ML estimates for possibly hypothetical materials (not calculations)

Q: What does ML-HSE06+SOC give for Al0.625Ga0.375P/InP on GaAs(001) (remark: this method failed a lab check)?
A: The hole barrier from the first layer into the second is -0.35 eV.

Task: estimate the ML-r2SCAN+rVV10 result for monoclinic Hg3Ga2S6 (C2).
Answer: shear modulus 18.5 GPa